Machine-learning estimates for known or invented materials:

| crystal | symmetry | system | theory | isotropic surface stress f (tensile positive) [N/m] |
|---|---|---|---|---|
| La3MoAs5 | P4/nmm | (001) surface | ML-r2SCAN+rVV10 | 0.5 |
| Rb6Ni3Ru2O8 | P1 | (001) surface | ML-r²SCAN | 0.3 |
| GeC (germanium carbide) | R3m, No. 160 | (11-20) facet | ML-r²SCAN | -0.7 |
| LuRhIr(011) | Imma, No. 74 | - | ML-r²SCAN | 2.8 |